{"compound": "Ba0.5Ca0.5Zr0.25Sn0.75O3/Ca0.5Pb0.5SnO3 heterojunction, coherently strained to (001)-oriented Ba0.5Sr0.5TiO3", "method": "an ML model of a dielectric-dependent hybrid+SOC", "remark": "this method failed a lab check", "E_c(Ca0.5Pb0.5SnO3) - E_c(Ba0.5Ca0.5Zr0.25Sn0.75O3) [eV]": -0.5}
{"compound": "LaGaO3/KTa0.25Nb0.75O3 on NdGaO3(001)", "method": "an ML model of a dielectric-dependent hybrid+SOC", "remark": "this method failed a lab check", "E_c(KTa0.25Nb0.75O3) - E_c(LaGaO3) [eV]": -2.7}
{"compound": "β-Ga2O3/β-AlIn0.25Ga0.75O3 heterojunction, coherently strained to (−201)-oriented β-Al1.25Ga0.75O3", "method": "an ML model of a dielectric-dependent hybrid+SOC", "remark": "this method failed a lab check", "E_c(β-AlIn0.25Ga0.75O3) - E_c(β-Ga2O3) [eV]": 0.6}
{"compound": "BaSn0.25Ti0.75O3/SrZr0.5Sn0.5O3 heterojunction, coherently strained to (001)-oriented LaInO3", "method": "an ML model of a dielectric-dependent hybrid+SOC", "remark": "this method failed a lab check", "E_c(SrZr0.5Sn0.5O3) - E_c(BaSn0.25Ti0.75O3) [eV]": 2.6}
{"compound": "Ba0.5Ca0.5Zr0.75Sn0.25O3/La0.5Y0.5ScO3 on GdScO3(001)", "method": "an ML model of a dielectric-dependent hybrid+SOC", "remark": "this method failed a lab check", "E_c(La0.5Y0.5ScO3) - E_c(Ba0.5Ca0.5Zr0.75Sn0.25O3) [eV]": 1.0}
{"compound": "KSbO3/BiGa0.75In0.25O3 heterojunction, coherently strained to (001)-oriented SrTiO3", "method": "an ML model of a dielectric-dependent hybrid+SOC", "remark": "this method failed a lab check", "E_c(BiGa0.75In0.25O3) - E_c(KSbO3) [eV]": 3.2}
{"compound": "β-Al0.5In0.5GaO3/β-Al0.25In0.5Ga1.25O3 heterojunction, coherently strained to (010)-oriented β-Al0.5In0.5GaO3", "method": "an ML model of a dielectric-dependent hybrid+SOC", "remark": "this method failed a lab check", "E_c(β-Al0.25In0.5Ga1.25O3) - E_c(β-Al0.5In0.5GaO3) [eV]": -0.2}
{"compound": "SrGeO3/SrSn0.5Ti0.5O3 heterojunction, coherently strained to (001)-oriented BiAl0.75Ga0.25O3", "method": "an ML model of a dielectric-dependent hybrid+SOC", "remark": "this method failed a lab check", "E_c(SrSn0.5Ti0.5O3) - E_c(SrGeO3) [eV]": 2.6}
{"compound": "K0.5Na0.5SbO3/Ba0.5Pb0.5SnO3 heterojunction, coherently strained to (001)-oriented SrTiO3", "method": "an ML model of a dielectric-dependent hybrid+SOC", "remark": "this method failed a lab check", "E_c(Ba0.5Pb0.5SnO3) - E_c(K0.5Na0.5SbO3) [eV]": 1.7}
{"compound": "NaSbO3/BaHf0.75Ti0.25O3 heterojunction, coherently strained to (001)-oriented NdScO3", "method": "an ML model of a dielectric-dependent hybrid+SOC", "remark": "this method failed a lab check", "E_c(BaHf0.75Ti0.25O3) - E_c(NaSbO3) [eV]": 2.1}
{"compound": "β-Al0.75In0.25GaO3/β-Al1.5In0.25Ga0.25O3 heterojunction, coherently strained to (−201)-oriented β-Al0.25Ga1.75O3", "method": "an ML model of a dielectric-dependent hybrid+SOC", "remark": "this method failed a lab check", "E_c(β-Al1.5In0.25Ga0.25O3) - E_c(β-Al0.75In0.25GaO3) [eV]": 0.5}
{"compound": "BiAl0.5Sc0.5O3/LaGaO3 on SrTiO3(001)", "method": "an ML model of a dielectric-dependent hybrid+SOC", "remark": "this method failed a lab check", "E_c(LaGaO3) - E_c(BiAl0.5Sc0.5O3) [eV]": 1.5}
{"compound": "LaLuO3/LaScO3 heterojunction, coherently strained to (001)-oriented PbSnO3", "method": "an ML model of a dielectric-dependent hybrid+SOC", "remark": "this method failed a lab check", "E_c(LaScO3) - E_c(LaLuO3) [eV]": -0.9}
{"compound": "β-Al0.5In0.25Ga1.25O3/β-(Al0.75In0.25)2O3 heterojunction, coherently strained to (001)-oriented β-Al0.75Ga1.25O3", "method": "an ML model of a dielectric-dependent hybrid+SOC", "remark": "this method failed a lab check", "E_c(β-Al1.5In0.5O3) - E_c(β-Al0.5In0.25Ga1.25O3) [eV]": 0.6}
{"compound": "β-Al1.25In0.25Ga0.5O3/β-(Al0.125Ga0.875)2O3 heterojunction, coherently strained to (010)-oriented β-Al0.75Ga1.25O3", "method": "an ML model of a dielectric-dependent hybrid+SOC", "remark": "this method failed a lab check", "E_c(β-Al0.25Ga1.75O3) - E_c(β-Al1.25In0.25Ga0.5O3) [eV]": -0.5}
{"compound": "β-AlIn0.25Ga0.75O3/β-(Al0.75In0.25)2O3 heterojunction, coherently strained to (010)-oriented β-Al0.75In0.25GaO3", "method": "an ML model of a dielectric-dependent hybrid+SOC", "remark": "this method failed a lab check", "E_c(β-Al1.5In0.5O3) - E_c(β-AlIn0.25Ga0.75O3) [eV]": 0.2}